Values estimated by a neural network (not first-principles results)

CuAlAsSe in R3m, neutral Se vacancy, Se-rich / ML-DFT (r2SCAN) / defect formation energy: 2.44 eV
ZrTiNb in No. 12, neutral V_Nb defect, under niobium-rich conditions / ML-DFT (r2SCAN) / defect formation energy: 2.15 eV
Cu3CaMn2O8 in No. 166, neutral V_Cu defect, under copper-rich conditions / ML-r²SCAN+U / defect formation energy: 2.39 eV
RbYSe2 in No. 2, neutral V_Se defect, under selenium-rich conditions / ML-r²SCAN+rVV10 / defect formation energy: 4.96 eV
Hf2Ta3Sn6W in P-1, neutral Ta vacancy, Ta-rich / ML-DFT (r2SCAN) / defect formation energy: 1.50 eV
AsPS4 in P-1, neutral S vacancy, S-rich / ML-r²SCAN+rVV10 / defect formation energy: 0.87 eV
Fe2MnGe in No. 216, neutral V_Fe defect, under iron-rich conditions / ML-DFT (r2SCAN) / defect formation energy: 0.06 eV
strontium carbide (SrC2) in No. 139, neutral V_Sr defect, under strontium-rich conditions / ML-DFT (r2SCAN) / defect formation energy: 4.59 eV
Cu2SiO3 in No. 59, neutral V_O defect, under oxygen-rich conditions / ML-DFT (r2SCAN) / defect formation energy: 4.14 eV
Pd2Cu3Au in Cmmm, neutral Pd vacancy, Pd-rich / ML-DFT (r2SCAN) / defect formation energy: 1.39 eV
Zr3SnS8 in No. 121, neutral V_S defect, under sulfur-rich conditions / ML-DFT (r2SCAN) / defect formation energy: 1.20 eV
ordered Ta0.5Nb0.5C in No. 123, neutral V_C defect, under carbon-rich conditions / ML-DFT (r2SCAN) / defect formation energy: 0.10 eV
Li4In7AlGe4Sb4 in No. 3, neutral V_Li defect, under lithium-rich conditions / ML-r²SCAN+rVV10 / defect formation energy: 1.45 eV
NiGeSe3 in No. 62, neutral V_Se defect, under selenium-rich conditions / ML-r²SCAN+rVV10 / defect formation energy: 1.59 eV
Fe2ScSbO6 in P21/c, neutral O vacancy, O-rich / ML-DFT (r2SCAN) / defect formation energy: 3.78 eV
Sr2PaP3 in C2/m, neutral P vacancy, P-rich / ML-r²SCAN+rVV10 / defect formation energy: 3.30 eV
Y5In2 in No. 72, neutral V_In defect, under indium-rich conditions / ML-DFT (r2SCAN) / defect formation energy: 2.96 eV
Zn4P6SeN12 in No. 217, neutral V_N defect, under nitrogen-rich conditions / ML-DFT (r2SCAN) / defect formation energy: 3.91 eV
P2WO8 in No. 8, neutral V_W defect, under tungsten-rich conditions / ML-DFT (r2SCAN) / defect formation energy: 14.90 eV
BaCuInF7 in No. 15, neutral V_F defect, under fluorine-rich conditions / ML-DFT (r2SCAN) / defect formation energy: 3.88 eV
NiMnTi2O6 in No. 146, neutral V_O defect, under oxygen-rich conditions / ML-DFT (r2SCAN) / defect formation energy: 5.55 eV
Y3BiO6 in No. 36, neutral V_Bi defect, under bismuth-rich conditions / ML-r²SCAN+rVV10 / defect formation energy: 3.83 eV
CaP in P-62m, neutral P vacancy, P-rich / ML-DFT (r2SCAN) / defect formation energy: 2.23 eV
Ti5V35Fe16Si7W in No. 224, neutral Vac_V defect, under vanadium-rich conditions / ML-DFT (r2SCAN) / defect formation energy: 1.27 eV